Properties predicted by machine learning (not calculations):

According to ML-r2SCAN+rVV10 with HSE06 band edges, Va_{Ag} in Ag2MgSiTe4 in I-4, No. 82 (at the defect's most favorable μ limit) (remark: further charges may be stable) has an energy of formation for net charge -1 with the electron chemical potential at the VBM of 0.75 eV.

At the ML-r2SCAN+rVV10 with HSE06 band edges level, As_{Se} in Mg2P2Se6 in R-3, No. 148 (at the defect's most favorable μ limit) (remark: further charges may be stable) shows an energy of formation for net charge -1 with the electron chemical potential at the VBM of 2.71 eV.

At the ML-r2SCAN with HSE06 band edges level, N_{O} in BaGeTeO6 in P-6c2, No. 188 (at the defect's most favorable μ limit) (remark: further charges may be stable) shows an energy of formation for net charge -1 with the electron chemical potential at the VBM of 7.17 eV.

According to ML-r2SCAN with HSE06 band edges, interstitial Ag in AgSbTe2 in C2/c (in the growth that favours it most) (remark: further charges may be stable) has an energy of formation for net charge -1 with the electron chemical potential at the VBM of 1.68 eV.